We used a machine-learned model to estimate what the named method would give for every value below; these are not calculations or measurements. Some random noise has been added.

This section concerns Ag(111) on rutile-type IrO2(100) with S at 0.60 monolayer coverage where the two meet (remark: not checked against measurements), whose film-substrate work of separation (including relaxation, with the impurity remaining on the surface where it is more stable) in ML-estimated r2SCAN is 0.2 J/m².
Question: For Sb(0001)/fluorite-type CoSi2(110) with an amount of Mg equivalent to 1.71 ML between film and substrate (remark: this method has passed no lab check, and failed one on pairs that react), what is the work of separation in ML-estimated r2SCAN+rVV10? Answer: 1.36 J/m2.
At the ML-estimated r2SCAN+rVV10 level, the relaxed separation work for an overlayer of Ni(001) on LiTaO3(11-20) (lithium niobate structure) with P impurities at 1.1e15 cm⁻² at the buried interface (remark: this method failed a lab check: a work of adhesion's change between two substrates) is 1.1 J/m².
Turning to Si occupying one O site paired with Cu at an interstitial site at nearest-neighbour distance in bixbyite In2O3, the ML-estimated HSE06 pairing energy (isolated neutral defects minus neutral pair, positive if bound) amounts to 0.75 eV.
For a vacancy on the B sublattice as a nearest neighbour of Bi on the B sublattice in BN (F-43m) (remark: all defects neutral), the ML-estimated HSE06 pairwise binding energy is about 6.1 eV.
